* Sr2CoPdO4 (C2/m), at 300 K: ML-r2SCAN+U κ_L (isotopically pure) 7 W/m·K